* trigonal Y₂O₂S (P3̄m1): ML-r2SCAN strongest infrared line 371 cm-1
* monoclinic BiMoO₄ (C2/c): ML-PBEsol+U strongest infrared line 510 cm-1